{"formula": "Sr3MnTiO7", "sg": "Cmcm", "xc": "ML-r2SCAN", "estimated least direct gap with spin-orbit coupling [eV]": 1.50}
{"formula": "Cu4Au2Ga", "sg": "R-3m", "xc": "ML-r2SCAN", "lowest plasmon [eV]": 11.6}
{"formula": "CsAgGa2Br8", "sg": "P-3", "xc": "ML-r2SCAN+rVV10 shifted to the HSE06 gap", "refractive index at long wavelengths": 1.88}
{"formula": "GdSeI", "sg": "P-3m1", "xc": "ML-r2SCAN", "magnetic moment [μB per atom]": 0.000}